Values estimated by a neural network for real and hypothetical materials

Calculations on AgMgPO4 in #82 (evaluated at temperature T = 300 K) with ML-r2SCAN meta-GGA yield a lattice thermal conductivity κl in the absence of isotopic disorder of 2.00 W m⁻¹ K⁻¹.
With ML-r2SCAN with HSE06 band edges, we obtain for VNi2Ga deposited on Ge (111) (remark: this method failed a lab check) a Schottky barrier height for electrons of 0.51 eV.
Calculations on PtCu2Al6 in #71 with ML-r2SCAN meta-GGA yield a modulus of rigidity (G) of 55 GPa.
With ML-r2SCAN meta-GGA, we obtain for SbPO4 in P21/c a modulus of rigidity (G) of 27.3 GPa.
With ML-HSE06+SOC, we obtain for HgZnSe (Hg content 50%)/GaAsP (P content 12.5%), pseudomorphic on GaAs(110) (remark: this method failed a lab check) an Ec(second layer) - Ec(first layer) of 0.82 eV.
With ML-HSE06 hybrid DFT, we obtain for MnCo12O3F36 in #1 a high-frequency dielectric constant of 3.01.
Calculations on crystalline AgIn/a-ZrO2 with ML-r2SCAN meta-GGA (remark: a learned potential made the glass; this method failed a lab check) yield an effective metal work function of 4.00 eV.
Calculations on spinel CuInSnS4 in #74 with ML-r2SCAN meta-GGA yield a total (electronic + ionic) dielectric constant of 14.5.